Neural-network predictions for known or invented materials (not simulated directly)

Task: estimate the ML-r²SCAN result for Li1 Ni1 Sn1 in I-4, no. 82.
Answer: N(EF) 0.449 per eV per atom

Task: estimate the ML-r2SCAN+rVV10 result for CaNiAs in P21/m.
Answer: N(EF) 0.581 per eV per atom

Task: estimate the ML-r²SCAN result for Hf2Pd5Ir in Amm2.
Answer: N(EF) 0.357 per eV per atom

Q: What does ML-r2SCAN+rVV10 give for As2 Po1 Sb1 Y4 in P2/m, no. 10?
A: The N(EF) is 0.236 per eV per atom.

Q: What does ML-r²SCAN give for Ga7 La6 in R-3m, no. 166?
A: The N(EF) is 0.652 per eV per atom.

Q: What does ML-r²SCAN give for Ba8 Cu3 Hf3 Sc3 Zn2 in R3m, no. 160?
A: The N(EF) is 0.75 per eV per atom.

Q: What does ML-r2SCAN+rVV10 give for AuTi3S6 in R-3?
A: The N(EF) is 0.402 per eV per atom.

Task: estimate the ML-r²SCAN result for Co1 Hf3 O1 Sn3 in R3m, no. 160.
Answer: N(EF) 0.398 per eV per atom

Task: estimate the ML-r²SCAN result for Mg8InAg2 in C2/m.
Answer: N(EF) 0.324 per eV per atom

Q: What does ML-r2SCAN+rVV10 give for Pd1 Se4 Te1 in C2/m, no. 12?
A: The N(EF) is 0.131 per eV per atom.

Task: estimate the ML-r²SCAN result for Al1 Ge3 Ru4 in Pmmm, no. 47.
Answer: N(EF) 0.215 per eV per atom

Q: What does ML-r²SCAN give for La5Mn10V6P12 in Pmma?
A: The N(EF) is 0.454 per eV per atom.

Q: What does ML-r²SCAN give for In5 Zn3 in P-1, no. 2?
A: The N(EF) is 0.355 per eV per atom.

Task: estimate the ML-r²SCAN result for Mg2 Pb3 in Cmce, no. 64.
Answer: N(EF) 0.413 per eV per atom

Q: What does ML-r²SCAN give for B1 Ge1 Y2 in P2_1/m, no. 11?
A: The N(EF) is 0.499 per eV per atom.

Task: estimate the ML-r²SCAN result for Bi2 Sb1 Se4 in C2/m, no. 12.
Answer: N(EF) 0.323 per eV per atom

Q: What does ML-r²SCAN give for Co2 La2 Ni15 in R-3m, no. 166?
A: The N(EF) is 0.94 per eV per atom.

Task: estimate the ML-r²SCAN result for In3 La1 Pt2 in Cmcm, no. 63.
Answer: N(EF) 0.385 per eV per atom

Q: What does ML-r2SCAN+rVV10 give for Sb6 Sc5 Ti1 in C2/m, no. 12?
A: The N(EF) is 0.275 per eV per atom.

Task: estimate the ML-r²SCAN result for YMn4Ga8 in I4/mmm.
Answer: N(EF) 0.402 per eV per atom

Task: estimate the ML-r²SCAN result for Ba4 Y5 in C2/m, no. 12.
Answer: N(EF) 0.90 per eV per atom

Q: What does ML-r²SCAN give for Al1 Ga2 Pt3 in Cmcm, no. 63?
A: The N(EF) is 0.276 per eV per atom.

Q: What does ML-r2SCAN+rVV10 give for Ag6 Bi1 Sc1 Te10 in P2/m, no. 10?
A: The N(EF) is 0.397 per eV per atom.

Task: estimate the ML-r²SCAN result for Au1 Sn1 Sr4 in P2_1/m, no. 11.
Answer: N(EF) 0.572 per eV per atom

Q: What does ML-r²SCAN give for Sc2AlInGa4Au8 in P-4m2?
A: The N(EF) is 0.367 per eV per atom.

Q: What does ML-r²SCAN give for Fe1 Ge1 Mn1 Rh1 in F-43m, no. 216?
A: The N(EF) is 0.496 per eV per atom.

Task: estimate the ML-r²SCAN result for Ga9 Mg34 Nb15 Ra4 in P4/mmm, no. 123.
Answer: N(EF) 0.510 per eV per atom

Q: What does ML-r²SCAN give for Sr2CaAlGe2 in Ibam?
A: The N(EF) is 0.369 per eV per atom.

Q: What does ML-r²SCAN give for Ba2CuN2 in I4/mmm?
A: The N(EF) is 0.494 per eV per atom.

Task: estimate the ML-r²SCAN result for Au1 Ge4 Ir3 Sr2 in P-4m2, no. 115.
Answer: N(EF) 0.560 per eV per atom

Task: estimate the ML-r²SCAN result for Ag1 La4 in I4/mmm, no. 139.
Answer: N(EF) 0.89 per eV per atom

Q: What does ML-r²SCAN give for Co4ZnSnC2 in P-6m2?
A: The N(EF) is 0.302 per eV per atom.